These calculated values have been blurred a little, so none is exact

4H-SiC, interstitial carbon by approximate HSE06 → +1/0 transition level relative to the CBM (downward) 1.49 eV
baddeleyite-type HfO2, O monovacancy and substitutional Sr on the Hf site on neighbouring sites by approximate HSE06 → 0/-1 transition level relative to the CBM (downward) 1.05 eV